## glassy H₂₈N₂₈B₂₉Si₁₅ (2.492 g/cm3)
ML-r2SCAN meta-GGA results
remark: a learned potential made the glass
static dielectric constant: 9.1

## tetragonal AlInP₂(100) [zincblende (110)] contacted by orthorhombic ZrGe₂(001)
ML-r2SCAN+rVV10 with HSE06 band edges results
remark: this method failed a lab check
electron barrier: 0.94 eV

## amorphous Hf50Si28Ta22 oxide
ML-r2SCAN+rVV10 results
remark: a learned potential made the glass
formation energy: -3.32 eV/atom

## amorphous Al71La16Ti13 oxide
ML-r2SCAN+rVV10 results
remark: a learned potential made the glass
formation energy: -3.35 eV/atom

## Sc₂Ni₂O₅ (P4₂/m)
ML-r2SCAN+U results
remark: without LO-TO splitting
top optical phonon: 660 cm-1

## GaHf₂Se₆ (P1̄)
ML-r2SCAN+rVV10 results
estimated band gap: 0.32 eV

## a-Co₈₂Ge₁₈
ML-r2SCAN meta-GGA results
remark: a learned potential made the glass; the modulus is about 15% above a fully relaxed glass's
Young's modulus: 141 GPa

## Ge/Al0.0625Ga0.9375As0.75P0.25 on GaAs(001)
ML-HSE06 + SOC results
remark: this method failed a lab check
hole barrier from the first layer into the second: 0.68 eV

## Au(100)/ML GeSe junction
ML-r2SCAN+rVV10 with HSE06 band edges results
remark: this method failed a lab check
electron barrier: 1.00 eV

## Si₁₋ₓGeₓ (x = 0.21875)/Si₁₋ₓGeₓ (x = 0.6875) heterojunction, (001) orientation, at the in-plane lattice constant of Si₀.₂₅Ge₀.₇₅
ML-HSE06 + SOC results
remark: this method failed a lab check
electron barrier from the first layer into the second: 0.46 eV

## Cu2HgSiS4 (Pmn21), Al on Si's site
ML-r2SCAN with HSE06 band edges results
remark: further charges may be stable
transition level above valence band (0/-1): 0.08 eV

## trigonal Te(101̄0) contacted by rutile RuO₂(100), coincidence cell 2
ML-r2SCAN+rVV10 with HSE06 band edges results
remark: this method failed a lab check
electron barrier: 0.46 eV